Estimates, from a fitted model

Each compound, then its ML-estimated bulk modulus [GPa]
Ni23N6 (nickel nitride) is 195
Sr2NiO2Cu2Ti2 is 89
Pr2NiGe2 (praseodymium nickel germanide) is 84
Y3AgCl6 is 33.0
O0.89Ag0.11 is 12.6
intermetallic Ti0.98Cr0.02 is 106
ruthenium dinitride (RuN2) is 339
K4As2Pd2Se7 is 18.1
Te2O is 27.8
intermetallic Mn3Mo (space group P63/mmc) is 155
Na4SnP2 (sodium tin phosphide) is 25.9
CCl2 is 8.4
Ti2GaFe2C2 (titanium gallium iron carbide) is 191